- Sr-terminated SrSnO3(010) covered by Mo(110): ML-r2SCAN+rVV10 (remark: this method failed a lab check) work of separation (WoS) 1.1 J/m^2
- Ce6Np3Ti4Pt2O30 [P-1]: ML-r²SCAN shear modulus μ 72 GPa
- LiSmP4O12 [C2/c]: ML-r²SCAN (remark: 4f levels left out) predicted band gap 6.8 eV
- stack with a mixed oxide of dysprosium (75%) and technetium (25%) between amorphous SiO2 and amorphous HfO2: ML-r²SCAN (remark: a learned potential made the glass; this method failed a lab check; the HfO2 is largely crystalline) gate threshold voltage shift -0.33 V
- ScNb4C4 [I4/m], (001) surface: ML-r²SCAN DFT-r2SCAN adsorption energy of atomic fluorine -2.0 eV
- AlAgO2 [P2/m], neutral missing Ag atom, silver-rich environment: ML-r2SCAN+rVV10 defect formation enthalpy ΔH_f 1.0 eV
- Mg4OBr6 [P6_3mc]: ML-r2SCAN+rVV10 average electron effective mass 0.3 m₀
- Rb4KReO6 [C2/m]: ML-r²SCAN total (electronic + ionic) dielectric constant 13